Approximate values from a learned model:

We ran ML-HSE on RhIr₂Au (space group R-3m) and found that its estimated Eg is 0.00 eV.